Surrogate-model predictions

orthorhombic Ba2PdF6(100) on top of tetragonal ZnGa2Te4(100)
functional: surrogate r2SCAN+rVV10
work of separation: 0.3 J/m^2

film of Cu3Au(111) on B-ended TiB2(0001) (aluminium diboride structure)
functional: surrogate r2SCAN+rVV10
remark: this method has passed no lab check, and failed one on pairs that react
work of separation: 3.6 J/m^2

tetragonal NbTe4(100) on top of tetragonal Ti5Se4(110)
functional: surrogate r2SCAN+rVV10
work of separation: 0.8 J/m^2

Im-3m Na(111) on Pm-3m YPt3(111)
functional: surrogate r2SCAN+rVV10
work of separation: 1.7 J/m^2

orthorhombic CoGe2(111) on top of orthorhombic CuSe2(001)
functional: surrogate r2SCAN+rVV10
work of separation: 1.4 J/m^2

cubic Co2MnGa(110) on top of orthorhombic Sr2Nb2O7(010)
functional: surrogate r2SCAN+rVV10
remark: this method failed a lab check: work of separation
work of separation: 1.3 J/m^2

cubic TiC(100) on top of cubic Mg2Ge(111)
functional: surrogate r2SCAN+rVV10
remark: this method failed a lab check: work of separation
work of separation: 1.2 J/m^2

triclinic Bi4O7(010) on top of rhombohedral NaYS2(0001)
functional: surrogate r2SCAN+rVV10
work of separation: 1.5 J/m^2

Pnma IrSi(011) on P63/mmc Sr(10-10)
functional: surrogate r2SCAN+rVV10
work of separation: 2.3 J/m^2

hexagonal Dy(0001) on top of cubic Cu3Au(111)
functional: surrogate r2SCAN+rVV10
work of separation: 3.1 J/m^2

cubic Pd(110) on top of orthorhombic YGe3(001)
functional: surrogate r2SCAN+rVV10
work of separation: 3.7 J/m^2

hexagonal ZrNi3(10-10) on top of tetragonal ZnGeAs2(110)
functional: surrogate r2SCAN+rVV10
remark: this method failed a lab check: work of separation
work of separation: 2.7 J/m^2

cubic NdCd(110) on top of cubic RuAl(110)
functional: surrogate r2SCAN+rVV10
work of separation: 3.2 J/m^2

cubic Ba3SnO(100) on top of orthorhombic Sb2S3(100)
functional: surrogate r2SCAN+rVV10
remark: this method failed a lab check: work of separation
work of separation: 1.6 J/m^2

cubic Mo3Si(100) on top of monoclinic ZrSe3(001)
functional: surrogate r2SCAN+rVV10
remark: this method failed a lab check: work of separation
work of separation: 2.2 J/m^2

hexagonal TiB2(0001) on top of monoclinic InNbO4(110)
functional: surrogate r2SCAN+rVV10
remark: this method failed a lab check: work of separation
work of separation: 3.5 J/m^2